ML-DFT-r2SCAN predicts that Zr3Si2 on Ga2AsSb(001) has an interfacial energy per unit area (γ_int) of 0.2 J/m².
ML-DFT-r2SCAN gives diamond (111) covered by RhIn an interfacial energy per unit area (γ_int) of 3.9 J/m².
ML-DFT-r2SCAN gives Ge (001) covered by VNi2Ga an interfacial energy per unit area (γ_int) of 0.6 J/m².
ML-DFT-r2SCAN gives GaN (10-10) covered by ZrCu5 an interfacial energy per unit area (γ_int) of 0.5 J/m².
ML-DFT-r2SCAN gives ZnTe (110) covered by MoPt2Si3 an interfacial energy per unit area (γ_int) of 1.0 J/m².
ML-DFT-r2SCAN predicts that Ta3Sn on AlSb(110) has an interfacial energy per unit area (γ_int) of 1.0 J/m².
ML-DFT-r2SCAN predicts that α-Ga2O3 (11-20) covered by YGa6 has an interfacial energy per unit area (γ_int) of -0.9 J/m².
ML-DFT-r2SCAN gives GaP (110) covered by RhIn an interfacial energy per unit area (γ_int) of 0.8 J/m².
ML-DFT-r2SCAN predicts that 4H-SiC (000-1) covered by Pd3P has an interfacial energy per unit area (γ_int) of 1.1 J/m².
ML-DFT-r2SCAN predicts that GaN (0001) covered by Sc5Pb3 has an interfacial energy per unit area (γ_int) of -0.1 J/m².
ML-DFT-r2SCAN gives AlSb (001) covered by Ti3Ga an interfacial energy per unit area (γ_int) of 0.7 J/m².
ML-DFT-r2SCAN predicts that AlGaSb2 (110) covered by TiSi2 has an interfacial energy per unit area (γ_int) of 1.3 J/m².
ML-DFT-r2SCAN gives PdSn4 on AlGaN2(000-1) an interfacial energy per unit area (γ_int) of 1.7 J/m².
ML-DFT-r2SCAN gives CdS (0001) covered by TiNi an interfacial energy per unit area (γ_int) of -0.8 J/m².
ML-DFT-r2SCAN gives BAs (001) covered by Pd an interfacial energy per unit area (γ_int) of -0.6 J/m².
ML-DFT-r2SCAN gives Lu3Si5 on AlGaAs2(110) an interfacial energy per unit area (γ_int) of 0.1 J/m².
ML-DFT-r2SCAN predicts that ZnS (001) covered by InBi has an interfacial energy per unit area (γ_int) of 0.5 J/m².
ML-DFT-r2SCAN gives AlGaAs2 (001) covered by PdSn an interfacial energy per unit area (γ_int) of 0.9 J/m².
ML-DFT-r2SCAN gives β-Ga2O3 (001) covered by Ti3Rh5 an interfacial energy per unit area (γ_int) of 0.3 J/m².
ML-DFT-r2SCAN predicts that V3Rh on InP(110) has an interfacial energy per unit area (γ_int) of 0.6 J/m².
ML-DFT-r2SCAN gives AlN (0001) covered by PdPb2 an interfacial energy per unit area (γ_int) of 2.0 J/m².
ML-DFT-r2SCAN predicts that N-terminated diamond (001) covered by Sc3CoC4 has an interfacial energy per unit area (γ_int) of 1.6 J/m².
ML-DFT-r2SCAN gives Si (110) covered by YSe, with segregated C an interfacial energy per unit area (γ_int) of 0.6 J/m².
ML-DFT-r2SCAN gives AlN (0001) covered by MoPt2Si3 an interfacial energy per unit area (γ_int) of 1.7 J/m².
ML-DFT-r2SCAN gives GaSb (001) covered by YGa2 an interfacial energy per unit area (γ_int) of 0.4 J/m².
ML-DFT-r2SCAN gives YGa on GaAs(001) an interfacial energy per unit area (γ_int) of -0.7 J/m².
ML-DFT-r2SCAN gives α-Ga2O3 (0001) covered by HfGa3 an interfacial energy per unit area (γ_int) of -0.5 J/m².
ML-DFT-r2SCAN predicts that WSi2 on CdS(10-10) has an interfacial energy per unit area (γ_int) of 1.9 J/m².
ML-DFT-r2SCAN gives Si (110) covered by V2AlC, with segregated W an interfacial energy per unit area (γ_int) of 0.3 J/m².
ML-DFT-r2SCAN gives MoSi2 on InP(001) an interfacial energy per unit area (γ_int) of 1.8 J/m².
ML-DFT-r2SCAN predicts that GaN (000-1) covered by NbCrN has an interfacial energy per unit area (γ_int) of -0.1 J/m².
ML-DFT-r2SCAN predicts that AlGaN2 (000-1) covered by PtPb4 has an interfacial energy per unit area (γ_int) of 2.0 J/m².